Machine-learning estimates, not calculations

tetragonal WO₃(001)/orthorhombic Ca₃VN₃(100) by ML-r2SCAN+rVV10 → ideal work of separation (W_sep) 1.33 J/m²
I4/mcm Mo2B(211) on Fm-3m Pt(111) by ML-r2SCAN+rVV10 → ideal work of separation (W_sep) 5.03 J/m²
P42/mnm MoO2(100) on I4/mcm BaTe2(112) by ML-r2SCAN+rVV10 (remark: this method failed a lab check: work of separation) → ideal work of separation (W_sep) 0.6 J/m²
rhombohedral SrSn₂As₂(0001)/orthorhombic CrSBr(001) by ML-r2SCAN+rVV10 (remark: this method failed a lab check: work of separation) → ideal work of separation (W_sep) 0.29 J/m²
Co2Si-structured Ni₂Si(101)–Li(110) interface by ML-r2SCAN+rVV10 (remark: this method has passed no lab check, and failed one on pairs that react) → separation work 2.56 J/m²
bcc V(100)/hexagonal SrAs(10-10) by ML-r2SCAN+rVV10 (remark: this method failed a lab check: work of separation) → ideal work of separation (W_sep) 2.03 J/m²
rhombohedral SrCN₂(01-12)/orthorhombic InOF(100) by ML-r2SCAN+rVV10 → ideal work of separation (W_sep) 1.45 J/m²
bcc Nb(110)/orthorhombic PtGe(101) by ML-r2SCAN+rVV10 → ideal work of separation (W_sep) 4.02 J/m²